Surrogate-model predictions

gallium monoarsenide, Se$_\text{As}$–Ni$_\text{i}$ pair / surrogate HSE06 / binding energy E$_b$ for Fermi level at the valence band maximum (positive if bound): -0.26 eV
beta-gallium sesquioxide [C2/m], N$_\text{O}$–Te$_\text{O}$ pair / ML-HSE06 / binding energy E$_b$ for N$_\text{O}$ (q = +1) + Te$_\text{O}$ (q = 0) → (N$_\text{O}$–Te$_\text{O}$) (q = +1) (positive if bound): 1.31 eV
wurtzite ZnO [P63mc], Cd on Zn's site next to F on O's site / ML-predicted HSE06 / binding energy E$_b$ for Fermi level at the valence band maximum (positive if bound): -0.16 eV
bixbyite In2O3 [Ia-3], W on In's site next to interstitial In / ML-HSE06 / binding energy E$_b$ for Fermi level at the conduction band minimum (positive if bound): 0.25 eV